YCu[BO₃(OH)](OH) [#4] was studied in ML-r2SCAN+rVV10, where its bulk modulus B_0 equals 121 GPa.
In2Te [P-3m1] was studied in ML-r2SCAN+rVV10, where its bulk modulus B_0 equals 33.5 GPa.
Within ML-r2SCAN, MgScReN4 [Cmcm] is found to have a bulk modulus B_0 of 149 GPa.
CsMnN₂ [#64] was studied in ML-r2SCAN, where its bulk modulus B_0 equals 42.7 GPa.
Within ML-r2SCAN+rVV10, Na₄Pt₅H₂ [#128] is found to have a bulk modulus B_0 of 94 GPa.
Within ML-r2SCAN, Sr₇Ca₂O₉ [#10] is found to have a bulk modulus B_0 of 95 GPa.
Within ML-r2SCAN+U, LaV₃O₆ [#14] is found to have a bulk modulus B_0 of 168 GPa.
InGa₂Se₃N [#187] was studied in ML-r2SCAN+rVV10, where its bulk modulus B_0 equals 48.6 GPa.
Within ML-r2SCAN, Sc₆TcAs₂ [#189] is found to have a bulk modulus B_0 of 89 GPa.
Ca₂Fe₂Hg₂N [#12] was studied in ML-r2SCAN, where its bulk modulus B_0 equals 65 GPa.
CaSn₃S₄ [#65] was studied in ML-r2SCAN, where its bulk modulus B_0 equals 59 GPa.
Within ML-r2SCAN, Zr₃PtN [#63] is found to have a bulk modulus B_0 of 179 GPa.
Within ML-r2SCAN, ScNb₆ [#139] is found to have a bulk modulus B_0 of 140 GPa.
Within ML-r2SCAN+U, Zn₂NiPtO₆ [#12] is found to have a bulk modulus B_0 of 156 GPa.
Sr₈AlGa₄₀Cu₇Si₈ [#8] was studied in ML-r2SCAN, where its bulk modulus B_0 equals 69 GPa.
Within ML-r2SCAN, K₂LiVO₄ [#12] is found to have a bulk modulus B_0 of 40.4 GPa.
HfW₂O₈ [#15] was studied in ML-r2SCAN+U, where its bulk modulus B_0 equals 102 GPa.
Nb₂OF₈ [#13] was studied in ML-r2SCAN+rVV10, where its bulk modulus B_0 equals 24.4 GPa.
Tb4CuGa12 [Cc] was studied in ML-r2SCAN, where its bulk modulus B_0 equals 81 GPa.
V3Ta2 [P4/mbm] was studied in ML-r2SCAN+rVV10, where its bulk modulus B_0 equals 186 GPa.
BaNd2La2O7 [P42/mnm] was studied in ML-r2SCAN+rVV10, where its bulk modulus B_0 equals 118 GPa.
BaCa₂MgBe₂O₆ [#2] was studied in ML-r2SCAN+rVV10, where its bulk modulus B_0 equals 115 GPa.
Within ML-r2SCAN+rVV10, La₅USe₄ [#71] is found to have a bulk modulus B_0 of 67 GPa.
Within ML-r2SCAN+rVV10, Y4GeSe2 [Cmcm] is found to have a bulk modulus B_0 of 76 GPa.